Estimates for ideal, clean interfaces

P63/mmc Sr(10-11) on Im-3m Na(100) by ML-r2SCAN+rVV10 -> work of separation 0.56 J/m²
Pt(001) deposited on C-ended W2C(110) by ML-r2SCAN+rVV10 (remark: this method has passed no lab check, and failed one on pairs that react) -> work of separation 3.95 J/m²
I4/mmm Pa(110) on Cmc21 Sr2Nb2O7(010) by ML-r2SCAN+rVV10 (remark: this method failed a lab check: work of separation) -> work of separation 2.41 J/m²
CuS2(100) [Pa-3]/Al2O3(100) [C2/m] interface by ML-r2SCAN+rVV10 (remark: this method failed a lab check: work of separation) -> work of separation 0.39 J/m²
TbMg(111) [Pm-3m]/Ba4Sb2O(101) [I4/mmm] interface by ML-r2SCAN+rVV10 (remark: this method failed a lab check: work of separation) -> work of separation 1.18 J/m²
SrNb2O6(010) [P21/c]/TlCl(110) [Pm-3m] interface by ML-r2SCAN+rVV10 -> work of separation 0.66 J/m²
WSi2(110) [I4/mmm]/TaB2(10-11) [P6/mmm] interface by ML-r2SCAN+rVV10 -> work of separation 3.14 J/m²
Al(100) [Fm-3m]/BaWO4(001) [I41/a] interface by ML-r2SCAN+rVV10 (remark: this method failed a lab check: work of separation) -> work of separation 0.58 J/m²
Si(110) [Fd-3m]/AlGaAs2(100) [P-4m2] [zincblende (110)] interface by ML-r2SCAN+rVV10 -> work of separation 2.46 J/m²
Ti5Si4(001) [P41212]/Li2ZrF6(10-10) [P-31m] interface by ML-r2SCAN+rVV10 (remark: this method failed a lab check: work of separation) -> work of separation 0.91 J/m²
HfN(100) [Fm-3m]/NbO(100) [Pm-3m] interface by ML-r2SCAN+rVV10 -> work of separation 2.49 J/m²
P213 PdGa(110) on Pm-3m LuPd(100) by ML-r2SCAN+rVV10 -> work of separation 3.41 J/m²